Calculated results with some random noise added

alpha-quartz SiO2 (P3221), C on O's site next to S on O's site by approximate DFT-HSE06 → (1+/0) level relative to the valence band maximum 3.6 eV
monoclinic ordered Hf$_{0.5}$Zr$_{0.5}$O$_2$ (Pc), V$_{\mathrm{O}}$–La$_{\mathrm{Hf}}$, chemically ordered alloy by approximate DFT-HSE06 → (0/1-) level relative to the valence band maximum 4.86 eV
hexagonal GaN, Li$_{\mathrm{Ga}}$ center by approximate DFT-HSE06 → (1-/2-) level relative to the valence band maximum 0.6 eV
monoclinic HfO$_2$ (P2$_1$/c), Si$_{\mathrm{Hf}}$–Nb$_{\mathrm{Hf}}$ by approximate DFT-HSE06 → (2+/1+) level relative to the valence band maximum 1.01 eV
monoclinic ZrO$_2$ (P2$_1$/c), O$_{\mathrm{i}}$–Cl$_{\mathrm{O}}$ by approximate DFT-HSE06 → (1-/2-) level relative to the valence band maximum 4.86 eV